monolayer SnS on Fe(110) by ML-r2SCAN+rVV10 → unrelaxed work of separation W_sep 3.09 J m-2